TaMoN/AlGaAs<sub>2</sub>(001) contact; ML-r2SCAN meta-GGA; interface energy per unit area 0.37 J/m^2